Estimates from a network trained on simulations for known or invented materials (not simulated directly).

[ML-r²SCAN with HSE06 band edges] Lu₃Si₅ contact on diamond(001) (remark: this method failed a lab check): electron barrier = 4.35 eV
[ML-r²SCAN with HSE06 band edges] zinc contact on 4H-SiC(000-1) (remark: this method failed a lab check): electron barrier = 2.69 eV
[ML-r²SCAN with HSE06 band edges] PtBi on 4H-SiC(000-1) (remark: this method failed a lab check): electron barrier = 1.25 eV
[ML-r²SCAN with HSE06 band edges] ScRh₃ contact on α-Ga₂O₃(0001) (remark: this method failed a lab check): electron barrier = 0.26 eV
[ML-r²SCAN with HSE06 band edges] Zr₂Pd contact on SiGe(001) (remark: this method failed a lab check): electron barrier = 0.46 eV
[ML-r²SCAN with HSE06 band edges] Rh2Ge on diamond(001) (remark: this method failed a lab check): electron barrier = 4.52 eV
[ML-r²SCAN with HSE06 band edges] V₄As₃ contact on aluminum nitride (000-1) (remark: this method failed a lab check): electron barrier = 2.76 eV
[ML-r²SCAN with HSE06 band edges] La₃Sn₇ contact on 4H-SiC(000-1) (remark: this method failed a lab check): electron barrier = 2.44 eV
[ML-r²SCAN with HSE06 band edges] Pt₇Cu contact on gallium nitride (10-10) (remark: this method failed a lab check): electron barrier = 1.49 eV
[ML-r²SCAN with HSE06 band edges] NbCrN on CdSe(000-1) (remark: this method failed a lab check): electron barrier = 0.07 eV
[ML-r²SCAN with HSE06 band edges] ScNi₂ contact on β-Ga₂O₃(001) (remark: this method failed a lab check): electron barrier = -0.03 eV
[ML-r²SCAN with HSE06 band edges] vanadium nitride contact on zinc oxide (0001) (remark: this method failed a lab check): electron barrier = -0.34 eV